Estimated by a model fitted to DFT

film of TiSi2(021) (Cmcm) on cubic LaZn(110) / ML-estimated r2SCAN+rVV10 / work of separation: 2.53 J/m²
film of orthorhombic YSi(001) on cubic ErSb(100) / ML-estimated r2SCAN+rVV10 / work of separation: 1.22 J/m²